Approximate values from a learned model for known or invented materials (not calculations).

[ML-r2SCAN+rVV10] Li2CaAt4 (C2/m): electron effective mass = 0.4 m0
[ML-r2SCAN+U] triclinic LaHfMnSbO₆ (#2): electron effective mass = 1.4 m0
[ML-r2SCAN+rVV10] orthorhombic (ClH₄)₂Mg₃(AsO₄)₃(OH)₂·2H₂O (#36): electron effective mass = 4 m0
[ML-r2SCAN+rVV10] orthorhombic barium calcium tin antimonide (BaCaSnSb₂) (#36): electron effective mass = 0.3 m0
[ML-r2SCAN+rVV10] monoclinic PuI₃Cl (#12): electron effective mass = 8 m0
[ML-r2SCAN+rVV10] C20H12Cl4O2 (P21/c): electron effective mass = 5 m0
[ML-DFT (r2SCAN)] Sr3MgV4O14 (P21): electron effective mass = 15 m0
[ML-DFT (r2SCAN)] monoclinic copper silver mercury fluoride (CuAg₃HgF₁₁) (#4): electron effective mass = 4 m0